Predictions of a model fitted to DFT for materials that may not exist (not simulated directly):

rhombohedral Sr2Mg2ZrSeS5 in R3m by ML-hybrid DFT (HSE06) => predicted band gap 1.7 eV
Pt3Sn (111)/LiYF4 (112) (scheelite type) stack by ML-r²SCAN+rVV10 with HSE06 band edges => electron barrier 4.7 eV
CdInSbTe in Pmn21 by ML-DFT (r2SCAN) => electronic permittivity 11
orthorhombic K6Ca3GaB2As7 in Cmce, substitutional Dy on the Ca site, Δμ at the growth limit of lowest defect ΔHf by ML-r²SCAN+rVV10 with HSE06 band edges (remark: further charges may be stable) => formation energy with Fermi level in mid gap 1.0 eV
monolayer α-In2Se3 (octahedral In down) on NiAl(110) by ML-r²SCAN+rVV10 with HSE06 band edges (remark: this method failed a lab check) => electron barrier -0.1 eV
HfN (100)/1L-WS2 by ML-r²SCAN+rVV10 with HSE06 band edges (remark: this method failed a lab check) => electron barrier 0.3 eV
GaPd5PtRh6W5 in Immm, (011) surface by an ML model of the study of adsorption in HSE06 (starting from r²SCAN's structures) => adsorption energy of C by HSE06 1.9 eV
tetragonal Sn (100) on 4H SiC (10-10) by ML-r²SCAN+rVV10 with HSE06 band edges (remark: this method failed a lab check) => electron barrier 1.7 eV
monoclinic GeI2 in P2_1/c, substitutional S on the I site by ML-r²SCAN+rVV10 with HSE06 band edges (remark: further charges may be stable) => transition level above valence band (0/-1) 0.5 eV
amorphous Ti50Si40Zr10 oxide by ML-r²SCAN with HSE06's shift (remark: a learned potential made the glass; this method failed a lab check) => predicted Tauc gap 4.4 eV
Ac7CeTe12 in P63cm by ML-hybrid DFT (HSE06) => predicted band gap 1.8 eV
BeSc on amorphous Al2O3 by ML-DFT (r2SCAN) (remark: a learned potential made the glass; this method failed a lab check) => effective work function 3.4 eV
Ga14Cu7AgAsS29 in I-42m by ML-r²SCAN+rVV10 => energy of formation -0.6 eV per atom
tetragonal BaSrFeWO6 in P4_2/mmc by ML-r²SCAN+U (remark: without LO-TO splitting) => top optical phonon 829 cm⁻¹
TiSb2 deposited on Si (110), with As segregation by ML-r²SCAN with HSE06 band edges (remark: this method failed a lab check) => electron barrier 0.3 eV
amorphous In34Al31Zn27Sn8 oxide by ML-r²SCAN+rVV10 (remark: a learned potential made the glass) => Young's modulus 114 GPa
Os (0001)/SiC (110) (zinc blende structure) stack by ML-r²SCAN+rVV10 with HSE06 band edges => electron barrier 0.8 eV
Fd-3m LaNi2(110) on P-3m1 TiS2(0001) by ML-r²SCAN+rVV10 with HSE06 band edges (remark: this method failed a lab check) => electron barrier 0.2 eV
tetragonal La3Ta2O2N5 in I4/mmm by ML-DFT (r2SCAN) => predicted band gap 0.7 eV
tetragonal FrAuSe2 in P4/mbm, Au antisite on the Se site by ML-hybrid DFT (HSE06) (remark: further charges may be stable) => transition level above valence band (0/-1) 1.2 eV
triclinic Rb2MnSn2Se6S2 in P-1 by ML-r²SCAN+rVV10 => hole mass 2.6 m_e
non-crystalline Te–Si–B–O (16.6 at.% Te, 11 at.% Si, 6.9 at.% B and 65.5 at.% O) by ML-r²SCAN+rVV10 (remark: a learned potential made the glass) => Young's modulus 48 GPa
monoclinic CaBiF5 in P2_1/c by ML-G0W0 with spin-orbit coupling => predicted band gap 7.6 eV
CdBr2 homobilayer by ML-r²SCAN+rVV10 (remark: this method failed a lab check) => work of separation 0.18 J/m²
stannite-type Cu2ZnGeTe4(1 1 0) surface by an ML model of the study of adsorption in HSE06+D4 (starting from r²SCAN's structures) => adsorption energy of O by HSE06+D4 1.5 eV
ZnxCd1−xSe (x = 0.5625)/In0.5625Al0.4375As0.625P0.375 heterojunction (substrate: InP(001)) by ML-HSE06+SOC (remark: this method failed a lab check) => electron barrier from the first layer into the second 0.3 eV
tetragonal Ca2GeO4 in I4/mmm, substitutional Co on the Ca site by ML-r²SCAN with HSE06 band edges (remark: further charges may be stable) => transition level above valence band (0/-1) 4.0 eV
hexagonal Rh2Si in P6_322 by ML-DFT (r2SCAN) => energy of formation -0.7 eV per atom
tetragonal LaOF (101) on orthorhombic BaZnF4 (010) by ML-r²SCAN+rVV10 with HSE06 band edges => valence offset (film less substrate) 2.5 eV
orthorhombic Ni3GeSbBi2 in Imm2 by ML-r²SCAN+rVV10 => bulk modulus 99 GPa
crystalline MoTiN2 gate on a-Al2O3, interfacial oxygen 7 nm⁻² by ML-DFT (r2SCAN) (remark: a learned potential made the glass; this method failed a lab check) => effective work function 6.2 eV
monoclinic Tl2PbIn2S5 in Cm by ML-hybrid DFT (HSE06) => predicted band gap 1.5 eV